Estimated by a model fitted to DFT

We ran ML-predicted r2SCAN+rVV10 on TiAl (101) on a shcherbinaite-type V2O5 (001) substrate (remark: this method failed a lab check: a work of adhesion's change between two substrates) and found that its ideal work of separation (W_sep) is 3.1 J m-2.
We ran ML-predicted r2SCAN+rVV10 on a Nb3B4 (001)/AlTi4N3 (0001) stack and found that its separation work is 4.4 J m-2.
We ran ML-predicted r2SCAN+rVV10 on a K3AuO (100)/BaSb2O6 (10-12) stack and found that its separation work is 1 J m-2.
When a Nb3Al2C (100)/HoN (100) stack is calculated with ML-predicted r2SCAN+rVV10 (remark: this method failed a lab check: work of separation), the separation work is 2.5 J m-2.
We ran ML-predicted r2SCAN+rVV10 on Pm-3m HfIr3(100) on Cmcm NbB(111) and found that its separation work is 6.2 J m-2.
When a Ti3AlC2 (0001)/TlCl (110) stack is calculated with ML-predicted r2SCAN+rVV10 (remark: this method failed a lab check: work of separation), the separation work is 1.8 J m-2.
When a TiSi2 (111) [Fddd]/Ge2ON2 (100) stack is calculated with ML-predicted r2SCAN+rVV10 (remark: this method failed a lab check: work of separation), the separation work is 2.4 J m-2.
We ran ML-predicted r2SCAN+rVV10 on I4/mcm Nb5Si3(101) on I4/mmm KAgO(101) (remark: this method failed a lab check: work of separation) and found that its separation work is 1.8 J m-2.
When a WC (10-11)/Co2FeAl (110) stack is calculated with ML-predicted r2SCAN+rVV10, the separation work is 4.2 J m-2.
We ran ML-predicted r2SCAN+rVV10 on a La2SiO5 (100)/SrCl2 (110) stack and found that its separation work is 0.7 J m-2.
When a Sr (10-11)/hexagonal NbN (10-10) stack is calculated with ML-predicted r2SCAN+rVV10, the separation work is 2.1 J m-2.
When Fm-3m Ir(111) on Cmcm BaZnOS(010) is calculated with ML-predicted r2SCAN+rVV10 (remark: this method failed a lab check: work of separation), the separation work is 1.4 J m-2.
When a cubic ZrO2 (111)/KMgF3 (110) stack is calculated with ML-predicted r2SCAN+rVV10, the separation work is 0.8 J m-2.
When a Zr (10-11)/ZnO (0001)A stack is calculated with ML-predicted r2SCAN+rVV10 (remark: this method failed a lab check: work of separation), the separation work is 3.9 J m-2.
We ran ML-predicted r2SCAN+rVV10 on Mo (110) on a cubic perovskite-type SrVO3 (110) substrate (remark: this method has passed no lab check, and failed one on pairs that react) and found that its ideal work of separation (W_sep) is 2.3 J m-2.
We ran ML-predicted r2SCAN+rVV10 on I4/mcm Nb5Si3(101) on Pnna BiTaO4(010) (remark: this method failed a lab check: work of separation) and found that its separation work is 2.4 J m-2.